Ca7Hg8CuO16 (space group C2/m), (100) surface; ML-r²SCAN; ionization potential: 4.75 eV
K3BrF2 (space group P-3m1), (10-12) surface; ML-r²SCAN; ionization potential: 5.46 eV